silicon yttrium oxynitride glass (Si0.74Y0.26O0.994N0.584) was studied in ML-HSE06 (remark: a learned potential made the glass), where its estimated electronic gap counting tail states equals 4.51 eV.

TaNb2V4Fe4 (I-42m) was studied in ML-r2SCAN, where its estimated bandgap equals 0.00 eV.

Within ML-r2SCAN on a learned potential's paths, magnesium vacancy migration in MgHfO3 (R3c) (ion charge: 2, path: the easiest) is found to have an activation barrier for hopping of 2.89 eV.

Within ML-r2SCAN+rVV10 with HSE06 band edges, Fm-3m Rh(100) on P-421m AgYTe2(001) (remark: this method failed a lab check) is found to have a ΦBn of 0.57 eV.

A native chlorine interstitial in Na6NCl3 (Ibca) was studied in ML-r2SCAN with HSE06 band edges (remark: further charges may be stable), where its (0/1−) charge transition level above the VBM equals 0.99 eV.

Within ML-r2SCAN+rVV10 with HSE06 band edges, the TaSe2/monolayer InSe contact (remark: this method failed a lab check) is found to have a ΦBn of 1.41 eV.

amorphous Fe31Co28B41 was studied in ML-r2SCAN (remark: a learned potential made the glass; the modulus is about 15% above a fully relaxed glass's), where its elastic modulus equals 226 GPa.

Barium replacing potassium in KLi3SiO4 (I4/m) was studied in ML-DD-RSH-CAM (remark: further charges may be stable), where its (1+/0) charge transition level above the VBM equals 8.03 eV.

Within ML-r2SCAN+rVV10, In2TeSe4(2 1 0) (C2) is found to have a γ_surf of 0.39 J/m2.

Within ML-r2SCAN, a LaPd gate on a-SiO2 (remark: a learned potential made the glass) is found to have an unrelaxed W_sep of 2.10 J/m2.

Within ML-r2SCAN+rVV10, the F-43m GaP (100)/R-3c Al2O3 (0001) interface (remark: this method failed a lab check) is found to have a W_sep of 1.23 J/m2.

The (012) surface of TaSb3 (Pmmn) was studied in ML-r2SCAN, where its work function equals 4.61 eV.

Within ML-r2SCAN, LiCuMgSiO4 (I-4) is found to have an E_form of -2.37 eV atom⁻¹.

Within ML-r2SCAN, iodine in tungsten at 600 K is found to have an intergranular segregation free energy of -2.36 eV.

Within ML-r2SCAN+rVV10, amorphous S59B24Zr17 oxide (remark: a learned potential made the glass) is found to have a formation energy per atom (E_form) of -2.27 eV atom⁻¹.

Within ML-r2SCAN, MgH9N (R-3m) is found to have an ε(0) of 5.54.

MgZnAl6 (Amm2) was studied in ML-r2SCAN, where its K0 equals 81 GPa.

Hf2Ta9Sb2C9 (Imm2) was studied in ML-r2SCAN, quasi-harmonic to first order, where its mean linear thermal expansion coefficient at 300 K from r2SCAN equals 5.3 ppm/K.

BeTe2 (Pa-3) was studied in ML-r2SCAN+rVV10 (remark: without LO-TO splitting), where its highest-frequency Γ mode without LO–TO splitting equals 335 cm-1.

amorphous Si75La21Ta4 oxide was studied in ML-r2SCAN (remark: a learned potential made the glass), where its formation energy per atom (ΔEf) equals -3.08 eV atom⁻¹.

Within ML-r2SCAN with HSE06 band edges, fluorine replacing oxygen in LiC2O2 (C2/m) (remark: further charges may be stable) is found to have a (1+/0) charge transition level above the VBM of 1.75 eV.

ErSb/β-Ga2O3 (001) was studied in ML-r2SCAN, where its interfacial energy σ equals -2.61 J/m2.

Ag/GaN (10-10) was studied in ML-r2SCAN, where its interfacial energy σ equals 1.83 J/m2.

the junction between BaSnO3 and SrZrO3, (001) orientation, at the in-plane lattice constant of PbZrO3 was studied in an ML model of a dielectric-dependent hybrid+SOC (remark: this method failed a lab check), where its hole barrier from the first layer into the second layer equals 0.00 eV.

Within ML-r2SCAN+rVV10, the P-3m1 Sb2Te (0001)/P4_2/mnm ZnF2 (100) interface (remark: this method failed a lab check) is found to have a W_sep of 0.24 J/m2.

Within ML-r2SCAN, Zr2Ni/Ga2AsSb (110) is found to have an interfacial energy σ of -0.37 J/m2.

Al5SnO3 (Cm) was studied in ML-r2SCAN+rVV10, where its shear modulus G equals 39.0 GPa.

weberite-type Cd2Sb2O7 was studied in ML-HSE06, where its electronic part of the relative permittivity (εel) equals 3.94.

Within ML-r2SCAN, As2O5 (C2/c) is found to have an estimated bandgap of 2.25 eV.

Within ML-HSE06, the (100) surface of AgInV2O7 (P-1) (from the bulk band edges) is found to have an E_vac − E_VBM of 7.71 eV.

Within ML-r2SCAN with HSE06 band edges, W2B/Si (001), with segregated S (remark: this method failed a lab check) is found to have a ΦBn of 0.41 eV.

Within ML-r2SCAN, Mn2Pt3Ga (R-3m) is found to have an E_form of -0.65 eV atom⁻¹.